MgHgSi2As4 in I-4, interstitial H by an ML model of the study of a defect (r²SCAN, against HSE06's band edges) (remark: further charges may be stable) => formation energy of the defect with the Fermi level at mid-gap, under growth conditions that favour it 1.46 eV
C₃₀H₃₀HgSe₄ in P1̄, #2 by ML-DFT-HSE06 => predicted electronic band gap 2.77 eV
β-Ga₀.₇₅Al₁.₂₅O₃/β-Ga₁.₇₅In₀.₂₅O₃ heterostructure on a (010) β-AlGaO₃ substrate by an ML model of a dielectric-dependent hybrid + SOC (remark: this method failed a lab check) => conduction-band edge of β-In₀.₂₅Ga₁.₇₅O₃ above that of β-Al₁.₂₅Ga₀.₇₅O₃ -1.66 eV
AgFeCl₃ in Pnma, #62 by ML-DFT-r2SCAN => heat of formation -0.94 eV per atom
BiTeBr in P3m1, #156, (112̄1) face, from the bulk band edges by ML-r²SCAN+rVV10 => E_vac − E_VBM 5.82 eV
Al2SbAs in I-42d, Sn on Al's site by ML-r²SCAN+rVV10 with HSE06 band edges (remark: further charges may be stable) => transition level ε(+/0) measured from the VBM 1.59 eV
ordered ScSe₀.₅S₀.₅ in P6₃/mmc, #194 by ML-DFT-r2SCAN => predicted electronic band gap 0.00 eV
Sc3Ru2In3 in P-62m by ML-DFT-r2SCAN => compression modulus 101 GPa
non-crystalline Si₄₉Ag₃₉As₁₂ by ML-r²SCAN+rVV10 (remark: a learned potential made the glass) => elastic modulus 69 GPa
NiAl(110) bonded to Ta₃N₅(011) by ML-r²SCAN+rVV10 (remark: this method failed a lab check) => interface separation energy 1.40 J m-2
Sr2Pb2MnFeO6 in Pnc2 by ML-r²SCAN+U => compression modulus 84 GPa
Co(0001) on CeO2(111) (fluorite structure) by ML-r²SCAN+rVV10 with HSE06 band edges => Ec − EF at the interface 0.77 eV